EuGaHfO5 [C2/c], (110)-oriented surface by ML-DFT (r2SCAN) -> surface energy 1.20 J/m²
Si2Po3 [Cm], temperature: 300 by ML-r2SCAN+rVV10 -> mean lattice thermal conductivity with one isotope of each element at 300 K by the Boltzmann equation in r2SCAN 0.94 W/(m K)
Be5Sn2Si3N10 [P-4m2] by ML-hybrid DFT (HSE06) -> predicted band gap 3.52 eV
Zr2Ta2O9 [P2/m] by ML-DFT (r2SCAN) -> mean electron mass 1.12 electron masses
double perovskite Gd2ZnTiO6 by ML-r2SCAN+U -> shear modulus 78 GPa
BiScO3 (bismuth scandium oxide) [C2/c] by ML-DFT (r2SCAN) -> electronic permittivity 5.18
CuMgS2 [C2/m], (11-3)-oriented surface by ML-DFT (r2SCAN) -> surface energy 0.44 J/m²
Cd3Ga2Ge4O14 [C2] by ML-DFT (r2SCAN) -> electronic permittivity by r2SCAN 3.66
ThSnS3 [Pnma], at 300 K by ML-r2SCAN+rVV10 -> isotopically pure lattice thermal conductivity 1.41 W/(m K)
a-Hf–Ge–Si–Se (7 at.% Hf, 26 at.% Ge, 18 at.% Si and 49 at.% Se) by ML-r2SCAN+rVV10 (remark: a learned potential made the glass) -> density 4.51 g/cm³
KEr2Cu3Se5 [Cmcm] by ML-DFT (r2SCAN) -> mean lattice thermal conductivity with one isotope of each element at 300 K by the Boltzmann equation in r2SCAN 1.01 W/(m K)
CaNi2Ge2 [I4/mmm], (103) surface by ML-DFT (r2SCAN) -> surface energy 1.00 J/m²